Please note that all values here are machine-learned estimates of the indicated method's results, not actual calculations or measurements. Some random noise has been added.

The estimated HSE06 functional places the trapping energy (energy released when the neutral cluster binds one more neutral interstitial) for the defect in diamond-cubic germanium (#227) made by adding interstitial nickel to a dopant-vacancy complex of composition C2V at 3.1 eV.
In estimated r2SCAN, the work of adhesion (energy per area to part the interface into relaxed surfaces, leaving the impurity where the energy is lower) associated with HfC(110) (rock salt structure) covered first with aluminum at a dose of 1.3e15 cm^-2 and then with In(101) (remark: not checked against measurements) is 1.3 J/m^2.
Checked the estimated r2SCAN bulk-to-interface transfer energy (dopant energy at the best interface site minus that in the semiconductor) for sulfur occupying one Si site at the plane of contact between a-TiO2 and Si(100) (remark: an idealized interface; a learned potential made the glass) and got about -2.75 eV.
The estimated r2SCAN data give the solute segregation energy (energy with the dopant at its preferred interface site less that with it in the semiconductor) for Eu on Ge(100) with the titanium interstitial at the interface (remark: an idealized interface) as about -2.56 eV.
